Estimated by a model fitted to DFT

Q: What does ML-predicted HSE06 give for C replacing a Ga atom next to a La_Ga substitution in β-Ga2O3 [C2/m] (remark: shallow levels aren't counted)?
A: The +2/+1 charge-state transition energy above the VBM is 0.65 eV.

Q: What does ML-HSE06 give for Ga occupying one Si site as a nearest neighbour of a single Cu atom replacing C in 4H-SiC?
A: The charge-neutral pair binding energy is 1.55 eV.

Q: What does ML-HSE06 give for boron replacing a hafnium atom paired with tungsten at a hafnium site in monoclinic HfO2 (remark: shallow levels aren't counted)?
A: The transition level above valence band (+1/0) is 3.23 eV.

Q: What does estimated HSE06 give for F occupying one O site immediately neighbouring a single Na interstitial in hafnon, HfSiO4 (remark: shallow levels aren't counted)?
A: The +2/0 charge-state transition energy above the VBM is 4.79 eV.

Task: estimate the surrogate HSE06 result for one Te atom in place of a host S atom in the first coordination shell of substitutional K on the W site in bulk 2H-WS2.
Answer: binding energy of the neutral pair 0.67 eV

Task: estimate the estimated HSE06 result for a platinum atom occupying a germanium site beside substitutional beryllium on the silicon sublattice in SiGe, ordered as zinc blende (the real alloy is random).
Answer: binding energy (positive if they attract) (Be_Si(-2) + Pt_Ge(+1) + h⁺ → Be_Si–Pt_Ge(0)) 1.13 eV

Task: estimate the ML-predicted HSE06 result for Ge replacing an Al atom next to a Se atom occupying an O site in α-Al2O3 [R-3c] (remark: shallow levels aren't counted).
Answer: ε(+3/+2) referenced to the valence band edge 0.81 eV

Task: estimate the ML-HSE06 result for a Cl atom occupying a C site paired with Si at a C site in diamond (C).
Answer: complex binding energy for total charge 0 0.44 eV

Task: estimate the surrogate HSE06 result for a complex of an extra, interstitial Co atom and a Ni interstitial in diamond cubic Si [Fd-3m].
Answer: energy released by the reaction Co_i(+1) + Ni_i(0) → Co_i–Ni_i(+1) 0.11 eV

Q: What does ML-estimated HSE06 give for Y hopping via vacancies in BN [F-43m] (zinc-blende, on B's site, paired with a vacancy of B, charge -3)?
A: The rate-limiting migration barrier is 3.84 eV.

Task: estimate the ML-predicted r2SCAN result for vacancy-mediated Nb diffusion in AlAs [F-43m] (zinc-blende, on Al's site, paired with a vacancy of Al, charge -1).
Answer: migration barrier 1.99 eV

Q: What does surrogate r2SCAN give for Cr_Ru + V_Ru complex in Ru [P63/mmc] (hcp)?
A: The rate-limiting migration barrier is 2.19 eV.

Q: What does surrogate HSE06 give for Re on La's site next to interstitial Li in hexagonal La2O3?
A: The defect-pair binding energy for Re_La(+3) + Li_i(+1) → Re_La–Li_i(+4) is 0.06 eV.

Task: estimate the estimated HSE06 result for the Ge_Si-Fe_i complex in zircon, ZrSiO4.
Answer: charge-conserving binding energy for Ge_Si(0) + Fe_i(+2) → Ge_Si–Fe_i(+2) 0.21 eV

Task: estimate the ML-HSE06 result for the C_O-Cr_i pair in rutile GeO2 (remark: shallow levels aren't counted).
Answer: E(+7/+6) − E_VBM 0.49 eV

Task: estimate the surrogate HSE06 result for Be substituting for Zr paired with Sc at a Hf site in Hf0.5Zr0.5O2 in hafnia's polar orthorhombic form, with Hf and Zr in alternate (001) planes (remark: shallow levels aren't counted).
Answer: -1/-3 transition level relative to the CBM (downward) 3.83 eV